Compound  Theory  Remark  Result
InAs0.375P0.625/AlAs0.125Sb0.875, strained to InAs (110)  ML-HSE06 with spin–orbit coupling  this method failed a lab check  conduction band offset ΔEc (positive if lower in InAs0.375P0.625) 1.16 eV
In0.3125Ga0.6875Sb/In0.875Ga0.125P, strained to GaAs (001)  ML-HSE06 with spin–orbit coupling  this method failed a lab check  conduction band offset ΔEc (positive if lower in In0.3125Ga0.6875Sb) -0.05 eV